ML-r2SCAN with HSE06 band edges gives O on F's site in SrPdTeO5F2 [P21/c] (in the growth that favours it most) (remark: further charges may be stable) a formation energy with the Fermi level at midgap of 1.49 eV.
an ML model of the study of a defect (r2SCAN, against HSE06's band edges, with one trapped carrier's self-interaction removed) gives aluminum on the lithium site (Al_{Li}) in trigonal LiScHf2S6 [P-31m] (remark: further charges may be stable) an energy of formation of the defect with the Fermi energy at the gap centre, in the growth limit that favours it of -0.99 eV.
an ML model of the study of a defect (r2SCAN+rVV10, against HSE06's band edges, with one trapped carrier's self-interaction removed) gives beryllium on the aluminum site (Be_{Al}) in triclinic TlAl3Te6 [P-1] (remark: further charges may be stable) an energy of formation of the defect with the Fermi energy at the gap centre, in the growth limit that favours it of 0.30 eV.
ML-r2SCAN+rVV10 with HSE06 band edges gives a native tellurium interstitial (Te_{i}) in rhombohedral Rh6TeO12 [R-3] (optimal growth conditions for forming the defect) (remark: further charges may be stable) a formation energy with the Fermi level at midgap of 6.10 eV.
an ML model of the study of a defect (r2SCAN, against HSE06's band edges, with one trapped carrier's self-interaction removed) predicts that Li on Zn's site in Zn8In7AlS16Cl8 [P2] (remark: further charges may be stable) has an energy of formation of the defect with the Fermi energy at the gap centre, in the growth limit that favours it of 0.69 eV.
an ML model of the study of a defect (r2SCAN, against HSE06's band edges) gives interstitial H in OsS2 [Pnnm] (remark: further charges may be stable) an energy of formation of the defect with the Fermi energy at the gap centre, in the growth limit that favours it of 1.77 eV.
an ML model of the study of a defect (r2SCAN, against HSE06's band edges) predicts that Ni on Cu's site in SrCuAs [P63/mmc] (remark: further charges may be stable) has an energy of formation of the defect with the Fermi energy at the gap centre, in the growth limit that favours it of 0.40 eV.
ML-r2SCAN with HSE06 band edges gives a hydrogen interstitial defect (H_{i}) in orthorhombic Sr2ThO4 [Pbam] (optimal growth conditions for forming the defect) (remark: further charges may be stable) a formation energy with the Fermi level at midgap of 0.73 eV.
ML-r2SCAN+rVV10 with HSE06 band edges predicts that magnesium on the sulfur site (Mg_{S}) in orthorhombic HgCd2Se2S [Cmc2_1] (optimal growth conditions for forming the defect) (remark: further charges may be stable) has a formation energy with the Fermi level at midgap of 1.75 eV.
ML-r2SCAN with HSE06 band edges predicts that iron on the zinc site (Fe_{Zn}) in monoclinic Zn2Si2AsP3 [C2] (optimal growth conditions for forming the defect) (remark: further charges may be stable) has a formation energy with the Fermi level at midgap of 1.03 eV.
ML-r2SCAN with HSE06 band edges gives silicon on the gallium site (Si_{Ga}) in rhombohedral indium gallium zinc oxide (ZnInGaO4) [R3m] (optimal growth conditions for forming the defect) (remark: further charges may be stable) a formation energy with the Fermi level at midgap of -0.63 eV.
ML-r2SCAN with HSE06 band edges gives Te on O's site in Cd4OTe3 [Pmn21] (in the growth that favours it most) (remark: further charges may be stable) a formation energy with the Fermi level at midgap of 0.65 eV.
ML-r2SCAN with HSE06 band edges gives silicon on the aluminum site (Si_{Al}) in rhombohedral ZnAlAsS [R3m] (optimal growth conditions for forming the defect) (remark: further charges may be stable) a formation energy with the Fermi level at midgap of 0.39 eV.
ML-r2SCAN with HSE06 band edges predicts that chlorine on the oxygen site (Cl_{O}) in triclinic Li4WO5 [P-1] (optimal growth conditions for forming the defect) (remark: further charges may be stable) has a formation energy with the Fermi level at midgap of 0.71 eV.
ML-r2SCAN with HSE06 band edges gives a native oxygen interstitial (O_{i}) in monoclinic GdAl3O6 [C2/c] (optimal growth conditions for forming the defect) (remark: further charges may be stable) a formation energy with the Fermi level at midgap of 1.90 eV.
ML-r2SCAN with HSE06 band edges gives a hydrogen interstitial defect (H_{i}) in triclinic Ca2Cu2SiHg2BSe8 [P-1] (optimal growth conditions for forming the defect) (remark: further charges may be stable) a formation energy with the Fermi level at midgap of 1.18 eV.
ML-r2SCAN with HSE06 band edges predicts that tin on the phosphorus site (Sn_{P}) in tetragonal LiBeP [P4/nmm] (optimal growth conditions for forming the defect) (remark: further charges may be stable) has a formation energy with the Fermi level at midgap of 1.66 eV.
ML-r2SCAN+rVV10 with HSE06 band edges gives Rh on Sn's site in SnTe [Pnma] (in the growth that favours it most) (remark: further charges may be stable) a formation energy with the Fermi level at midgap of 1.45 eV.
ML-r2SCAN+rVV10 with HSE06 band edges predicts that interstitial P in NaSi2P3 [Cmc21] (in the growth that favours it most) (remark: further charges may be stable) has a formation energy with the Fermi level at midgap of 1.76 eV.
ML-r2SCAN with HSE06 band edges predicts that O vacancy in CaWO3 [C2/c] (in the growth that favours it most) (remark: further charges may be stable) has a formation energy with the Fermi level at midgap of 2.00 eV.
an ML model of the study of a defect (r2SCAN, against HSE06's band edges) gives an iridium interstitial defect (Ir_{i}) in scheelite erbium orthovanadate (remark: further charges may be stable) an energy of formation of the defect with the Fermi energy at the gap centre, in the growth limit that favours it of 3.86 eV.
an ML model of the study of a defect (r2SCAN+rVV10, against HSE06's band edges) gives an indium interstitial defect (In_{i}) in hexagonal zinc sulfide (ZnS) [P6_422] (remark: further charges may be stable) an energy of formation of the defect with the Fermi energy at the gap centre, in the growth limit that favours it of 2.78 eV.
ML-r2SCAN+rVV10 with HSE06 band edges gives Gd on Sr's site in Sr4SbAsO [I4mm] (in the growth that favours it most) (remark: further charges may be stable) a formation energy with the Fermi level at midgap of -0.28 eV.
ML-r2SCAN+rVV10 with HSE06 band edges gives dysprosium on the magnesium site (Dy_{Mg}) in orthorhombic Ca2MgAs2 [Cmc2_1] (optimal growth conditions for forming the defect) (remark: further charges may be stable) a formation energy with the Fermi level at midgap of 0.80 eV.